Rough figures, taken from calculations and perturbed at random.

Note that the approximate r2SCAN meta-GGA energy of segregation to the interface from within Al$_{0.25}$Ga$_{0.75}$As for Mg in place of Al or Ga at the interface of Al0.25Ga0.75As on GaAs(001) (1.56×10¹⁴ per cm²) is about 0.0 eV.
The E$_{seg}$ (from bulk Si) obtained with approximate r2SCAN meta-GGA for the Si$_{0.75}$Ge$_{0.25}$/Si(001) heterojunction with Tl on an interfacial Ge or Si site (1.69×10¹⁴ per cm²) (remark: the alloy is an ordered stand-in) is -0.1 eV.
As for the Ge/Si(110) heterojunction with In on an interfacial Ge or Si site (1.59×10¹⁴ per cm²), the E$_{seg}$ (from bulk Si) with approximate r2SCAN meta-GGA comes out at about -0.34 eV.
Our approximate HSE06 hybrid DFT estimate of the energy of segregation to the interface from within In$_{0.5}$Al$_{0.5}$As for interstitial F at the In$_{0.5}$Al$_{0.5}$As/In$_{0.5}$Ga$_{0.5}$As(001) interface (1.44×10¹⁴ per cm²) is -0.09 eV.
Here the energy of segregation to the interface from within GaAs for the Se-on-As substitutional defect at the interface of Al$_{0.5}$Ga$_{0.5}$As on (001)-oriented GaAs (1.56×10¹⁴ per cm²) is given by approximate r2SCAN meta-GGA as -0.02 eV.
Within approximate HSE06 hybrid DFT, the energy of segregation to the interface from within In$_{0.5}$Ga$_{0.5}$P for Be in place of Al, Ga or In at the interface of In0.5Al0.5P on In0.5Ga0.5P(001) (1.55×10¹⁴ per cm²) comes to about 0.0 eV.
We consider interstitial Cu at the In$_{0.5}$Al$_{0.5}$As/In$_{0.5}$Ga$_{0.5}$As(001) interface (1.44×10¹⁴ per cm²), for which the approximate HSE06 hybrid DFT energy of segregation to the interface from within In$_{0.5}$Ga$_{0.5}$As is 0.13 eV.
For a system consisting of Li as an interstitial at the interface of GaAs on Ge(001) (1.55×10¹⁴ per cm²), the approximate HSE06 hybrid DFT E$_{seg}$ (from bulk Ge) is about -0.1 eV.
We report the approximate r2SCAN meta-GGA energy of segregation to the interface from within GaSb for the Al-on-Ga substitutional defect at the interface of InAs on (001)-oriented GaSb (0.66×10¹⁴ per cm²) as -0.03 eV.
Approximate r2SCAN meta-GGA | interstitial Cl at the Si$_{0.75}$Ge$_{0.25}$/Si(110) interface (1.19×10¹⁴ per cm²) (remark: the alloy is an ordered stand-in) | E$_{seg}$ (from bulk Si) | -0.1 eV
The approximate r2SCAN meta-GGA prediction for the energy of segregation to the interface from within GaN of the O-on-N substitutional defect at the interface of AlN on (0001)-oriented GaN (0.71×10¹⁴ per cm²) is 0.30 eV.
For Tl in place of Ge or Si at the interface of Si0.5Ge0.5 on Si(110) (1.19×10¹⁴ per cm²) (remark: the alloy is an ordered stand-in), the E$_{seg}$ (from bulk Si) at the approximate HSE06 hybrid DFT level of theory is -0.31 eV.
Within approximate r2SCAN meta-GGA, the energy of segregation to the interface from within GaN for Te in place of N at the interface of Al0.25Ga0.75N on GaN(0001) (2.85×10¹⁴ per cm²) comes to 0.0 eV.
